{"compound": "BaIn2GeSi", "space_group": "P3m1, trigonal", "method": "ML-r2SCAN meta-GGA", "transverse contraction ratio": 0.25}
{"compound": "Co7Sn", "space_group": "P63/m, hexagonal", "method": "ML-r2SCAN meta-GGA", "transverse contraction ratio": 0.33}
{"compound": "La2PdCu", "space_group": "Amm2, orthorhombic", "method": "ML-r2SCAN meta-GGA", "transverse contraction ratio": 0.41}
{"compound": "Ti2RhGe2", "space_group": "Pnma", "method": "ML-r2SCAN meta-GGA", "transverse contraction ratio": 0.31}
{"compound": "Ba6Rh2PtAg", "space_group": "R3, rhombohedral", "method": "ML-r2SCAN meta-GGA", "transverse contraction ratio": 0.33}
{"compound": "AuInTe2", "space_group": "R-3m, rhombohedral", "method": "ML-r2SCAN meta-GGA", "transverse contraction ratio": 0.39}
{"compound": "Rb2MnU3O11", "space_group": "R-3c, rhombohedral", "method": "ML-r2SCAN+U", "transverse contraction ratio": 0.31}
{"compound": "Sc6Sb5As", "space_group": "C2/m, monoclinic", "method": "ML-r2SCAN+rVV10", "transverse contraction ratio": 0.25}
{"compound": "Y2SeTe", "space_group": "R3m, rhombohedral", "method": "ML-r2SCAN meta-GGA", "transverse contraction ratio": 0.25}
{"compound": "Cr3Se4", "space_group": "C2/m", "method": "ML-r2SCAN+rVV10", "transverse contraction ratio": 0.26}
{"compound": "Sc5Pt4Pd", "space_group": "P4/mmm, tetragonal", "method": "ML-r2SCAN meta-GGA", "transverse contraction ratio": 0.36}
{"compound": "Zr5PdPt4", "space_group": "Pnma, orthorhombic", "method": "ML-r2SCAN meta-GGA", "transverse contraction ratio": 0.37}
{"compound": "Ba2MgUAl4Pt4", "space_group": "P1", "method": "ML-r2SCAN meta-GGA", "transverse contraction ratio": 0.33}
{"compound": "La4IrS3", "space_group": "Cmmm, orthorhombic", "method": "ML-r2SCAN+rVV10", "transverse contraction ratio": 0.30}
{"compound": "Ba3Al11", "space_group": "Immm", "method": "ML-r2SCAN meta-GGA", "transverse contraction ratio": 0.22}
{"compound": "Ca2C3", "space_group": "Pa-3, cubic", "method": "ML-r2SCAN meta-GGA", "transverse contraction ratio": 0.31}